Rough figures, taken from calculations and perturbed at random

N substituting for O complexed with N substituting for O in θ-Al₂O₃ in C2/m, no. 12 was studied in approximate hybrid DFT (HSE06), where its binding energy (positive if they attract) (N_O(+1) + N_O(+1) → N_O–N_O(+2)) equals 2.69 eV.